## BaIr2Ni2 (space group P21/m, #11)
ML-DFT-r2SCAN results
predicted bandgap: 0.00 eV

## Ca(OH)2 (calcium dihydroxide) (space group Pnma, #62)
ML-DFT-r2SCAN results
predicted bandgap: 5.04 eV

## Sc2PtGe (space group Fm-3m, #225)
ML-DFT-r2SCAN results
predicted bandgap: 0.00 eV

## NpBa (space group Fm-3m)
ML-r2SCAN+rVV10 results
predicted bandgap: 0.00 eV

## Cs2AcF5 (space group Pnma)
ML-DFT-r2SCAN results
predicted bandgap: 7.02 eV

## FeTeP2Ru (space group P1, #1)
ML-r2SCAN+rVV10 results
predicted bandgap: 0.00 eV

## Ti4InC2S (space group P-6m2, #187)
ML-DFT-r2SCAN results
predicted bandgap: 0.00 eV

## Fe2PtMg (space group Pmmn, #59)
ML-DFT-r2SCAN results
predicted bandgap: 0.00 eV

## Ni6Sn2Si (space group P-62m, #189)
ML-DFT-r2SCAN results
predicted bandgap: 0.00 eV

## Ta2AuSb (space group R-3m, #166)
ML-DFT-r2SCAN results
predicted bandgap: 0.00 eV

## Zr3TiCoBi4PdRh (space group P4/mmm)
ML-DFT-r2SCAN results
predicted bandgap: 0.00 eV

## Hf4Mg3Ru5W (space group P1, #1)
ML-DFT-r2SCAN results
predicted bandgap: 0.00 eV